Neural-network predictions for possibly hypothetical materials (not first-principles results)

[ML-r2SCAN+rVV10] Pt3Sn(111) contact to monolayer HfS2: unrelaxed work of separation = 0.82 J/m²